Estimated by a model fitted to DFT

1. Si3N4 (P63/m), Ta migration by the interstitial mechanism, β-phase, charge +1: surrogate r²SCAN migration barrier 1.02 eV
2. germanium(IV) oxide (#136), Ge-vacancy-assisted migration of Ge-site In, rutile, charge state -5: ML-HSE06 migration barrier 2.53 eV
3. HfO2 (P21/c), W migration by the interstitial mechanism, monoclinic, charge +6: surrogate r²SCAN migration barrier 2.4 eV
4. gallium mononitride (#186), Re(i) migration, wurtzite, charge state +3: ML-r²SCAN migration barrier 1.45 eV
5. LaAlO3 (R-3c), Ta migration by the interstitial mechanism, rhombohedral, charge +3: estimated r²SCAN migration barrier 2.06 eV
6. carborundum (#186), Mo(i) migration, 4H, charge state +4: estimated HSE06 migration barrier 2.69 eV
7. titanium(IV) oxide (#141), Ti-vacancy-assisted migration of Ti-site Ni, anatase, charge state +2: ML-r²SCAN migration barrier 2.39 eV
8. beryllium monoxide (#186), S(i) migration, wurtzite, charge state +2: ML-r²SCAN migration barrier 2.05 eV
9. Cu (Fm-3m), Sr migration by the vacancy mechanism, fcc, on Cu's site, paired with a vacancy of Cu: ML-r²SCAN migration barrier 1.2 eV
10. Y2O3 (Ia-3), Na migration by the vacancy mechanism, bixbyite, on Y's site, paired with a vacancy of Y, charge -5: ML-estimated r²SCAN migration barrier 2.29 eV
11. tantalum(III) nitride (#187), N-vacancy-assisted migration of N-site Mn, WC-type: estimated r²SCAN migration barrier 4.59 eV
12. InP (F-43m), Ge migration by the interstitial mechanism, zinc-blende, charge +4: ML-predicted r²SCAN migration barrier 1.92 eV
13. yttrium(III) fluoride (#62), Co(i) migration, orthorhombic, charge state +2: estimated r²SCAN migration barrier 1.68 eV
14. zirconium(IV) oxide (#137), Bi(i) migration, tetragonal, charge state -1: estimated r²SCAN migration barrier 1.29 eV
15. Ge (Fd-3m), Cr migration by the interstitial mechanism, diamond-cubic, charge 0: surrogate r²SCAN migration barrier 0.54 eV
16. tin(IV) oxide (#136), S(i) migration, rutile, charge state -2: ML-predicted HSE06 migration barrier 0.41 eV